Q: What does ML-r2SCAN+rVV10 give for InAgTeSe (Pna21, #33)?
A: The estimated band-gap energy is 0.55 eV.

Q: What does ML-r2SCAN+rVV10 give for Ni3N2 (Cmcm, #63)?
A: The estimated band-gap energy is 0.00 eV.